| Crystal | Space group | System | Theory | Remark | Acceptor ionization energy (−1/0) [eV] |
|---|---|---|---|---|---|
| Bi₂ZnTiMoO₉ | C2 | Pb substitutional on Bi (Pb(Bi)) | ML-HSE06 | further charges may be stable | 0.82 |
| ordered ZnGeAs₁.₅P₀.₅ | C2 | C substitutional on P (C(P)) | ML-r2SCAN with HSE06 band edges | further charges may be stable | 0.01 |
| RbDyO2 | R-3m | Hf on Dy's site | ML-r2SCAN with HSE06 band edges | further charges may be stable; 4f levels left out | 5.16 |
| γ-MnSe | - | N substitutional on Se (N(Se)) | ML-r2SCAN with HSE06 band edges | further charges may be stable | 0.52 |
| BaSr₂AlO₄F | I4/mcm | K substitutional on Ba (K(Ba)) | ML-r2SCAN with HSE06 band edges | further charges may be stable | 1.07 |
| K4SnGeSe6 | P63 | N on Se's site | ML-DD-RSH-CAM | further charges may be stable | 1.87 |
| LiGeSe2 | P-1 | Sb on Se's site | ML-r2SCAN with HSE06 band edges | further charges may be stable | 1.09 |
| Mg2SnCrN4 | Pmn21 | Ni on Sn's site | ML-r2SCAN with HSE06 band edges | further charges may be stable | 1.13 |
| AgCu₂NbTe₄ | P-42m | Sr substitutional on Ag (Sr(Ag)) | ML-r2SCAN+rVV10 with HSE06 band edges | further charges may be stable | 1.41 |
| Ag3VTe3S | R3m | interstitial S | ML-HSE06 | further charges may be stable | 0.75 |
| ScNbSe4 | P2/c | interstitial Sc | ML-HSE06 | further charges may be stable | 0.91 |
| Na2BeS2 | Ibam | S vacancy | ML-r2SCAN+rVV10 with HSE06 band edges | further charges may be stable | 4.21 |